melt-quenched amorphous (TiO$_2$)$_{0.637}$(Ta$_2$O$_5$)$_{0.117}$(HfO$_2$)$_{0.246}$ by ML-r²SCAN+rVV10 (remark: a learned potential made the glass) => density 6.15 g/cm³
PbI$_2$ (lead(II) iodide) (P$\bar{3}$m1), (0001) face, from the bulk band edges by ML-HSE06 => ionization energy 6.61 eV
P-4m2 HgCdTe2(100) [zincblende (110)] on R-3m SrZrN2(10-14) by ML-r²SCAN+rVV10 with HSE06 band edges => valence offset (film less substrate) 0.03 eV
Lu$_2$Ge$_3$Se$_5$O (P$\bar{4}$m2) by ML-r²SCAN and r²SCAN+rVV10 => static dielectric constant 46.3
Ge$_2$Sb$_2$Te$_5$(0001) (P$\bar{3}$m1)/ZnTe(110) (F$\bar{4}$3m) heterojunction by ML-r²SCAN+rVV10 with HSE06 band edges => valence offset (film less substrate) 0.61 eV
NbPdZn$_2$ (I4/mmm) by ML-r2SCAN => bulk modulus 161 GPa
Tl$_3$GaSb$_4$ (P$\bar{4}$3m), antimony vacancy diffusion, ion charge: -3, path: the easiest by ML-r²SCAN+rVV10 on a learned potential's paths => migration barrier 1.12 eV
Li$_2$Cr$_3$InSn (I4mm) by ML-r²SCAN+rVV10 => shear modulus 37.7 GPa